an ML model of a dielectric-dependent hybrid + SOC gives KTa0.5Sb0.5O3/KTaO3 on KTaO3(001) (remark: this method failed a lab check) a conduction-band edge of KTaO3 above that of KTa0.5Sb0.5O3 of -0.91 eV.

an ML model of a dielectric-dependent hybrid + SOC gives KNbO3/SrHfO3 on Ca0.5Pb0.5HfO3(001) (remark: this method failed a lab check) a conduction-band edge of SrHfO3 above that of KNbO3 of 3.03 eV.

an ML model of a dielectric-dependent hybrid + SOC gives NaTaO3/Sr0.5Pb0.5Hf0.5Ge0.5O3, strained to KNbO3 (001) (remark: this method failed a lab check) a conduction-band edge of Sr0.5Pb0.5Hf0.5Ge0.5O3 above that of NaTaO3 of 0.99 eV.

an ML model of a dielectric-dependent hybrid + SOC predicts that La0.5Bi0.5ScO3/SrZr0.5Sn0.5O3, strained to BaHf0.5Ti0.5O3 (001) (remark: this method failed a lab check) has a conduction-band edge of SrZr0.5Sn0.5O3 above that of La0.5Bi0.5ScO3 of 1.57 eV.